Machine-learning estimates, not calculations

tetragonal BiOF(001)/orthorhombic SrV<sub>2</sub>O<sub>6</sub>(001) stack
functional: estimated r2SCAN+rVV10
work of separation per unit area: 0.55 J/m^2

body-centered cubic Ra(100)/corundum-type Cr<sub>2</sub>O<sub>3</sub>(01-12) stack
functional: estimated r2SCAN+rVV10
remark: this method failed a lab check: work of separation
work of separation per unit area: 1.4 J/m^2

Pnma Co2Si(101) on I4/mcm TiSb2(101)
functional: estimated r2SCAN+rVV10
work of separation per unit area: 3.01 J/m^2

CsCl-type VTc(110)/tetragonal FePt(101) stack
functional: estimated r2SCAN+rVV10
work of separation per unit area: 4.62 J/m^2

cubic Ar(110)/hexagonal TlInS<sub>2</sub>(10-12) stack
functional: estimated r2SCAN+rVV10
work of separation per unit area: 0.15 J/m^2

orthorhombic Ti<sub>6</sub>Ge<sub>5</sub>(011)/tetragonal NbP(101) stack
functional: estimated r2SCAN+rVV10
work of separation per unit area: 3.55 J/m^2

CuAu-type NbIr(100)/mullite-type Bi<sub>2</sub>Al<sub>4</sub>O<sub>9</sub>(010) stack
functional: estimated r2SCAN+rVV10
remark: this method failed a lab check: work of separation
work of separation per unit area: 2.95 J/m^2

rutile-type IrO<sub>2</sub>(101)/hexagonal MoP(0001) stack
functional: estimated r2SCAN+rVV10
work of separation per unit area: 4.95 J/m^2

C11b TaNi<sub>2</sub>(001)/hexagonal V<sub>2</sub>AlC(10-10) stack
functional: estimated r2SCAN+rVV10
work of separation per unit area: 2.75 J/m^2

cubic Co<sub>2</sub>MnGa(110)/monoclinic Cu<sub>2</sub>GeSe<sub>3</sub>(010) stack
functional: estimated r2SCAN+rVV10
remark: this method failed a lab check: work of separation
work of separation per unit area: 2.04 J/m^2

body-centered cubic Mo(111)/chalcopyrite MgGeP<sub>2</sub>(100) stack
functional: estimated r2SCAN+rVV10
remark: this method failed a lab check: work of separation
work of separation per unit area: 3.61 J/m^2

cubic LaRh<sub>2</sub>(100)/rhombohedral Sb<sub>2</sub>Te<sub>3</sub>(0001) stack
functional: estimated r2SCAN+rVV10
remark: this method failed a lab check: work of separation
work of separation per unit area: 1.81 J/m^2

CsCl-type YAg(110)/cubic TmMg(110) stack
functional: estimated r2SCAN+rVV10
work of separation per unit area: 2.29 J/m^2

P63/mmc Nb2AlC(0001) on Fm-3m CaSe(100)
functional: estimated r2SCAN+rVV10
remark: this method failed a lab check: work of separation
work of separation per unit area: 1.38 J/m^2

orthorhombic BaZnF<sub>4</sub>(010)/high-temperature BaSiO<sub>3</sub>(001) stack
functional: estimated r2SCAN+rVV10
work of separation per unit area: 0.57 J/m^2

Fd-3m TiW(110) [bcc (110)] on P63/mmc Tl(10-11)
functional: estimated r2SCAN+rVV10
work of separation per unit area: 1.96 J/m^2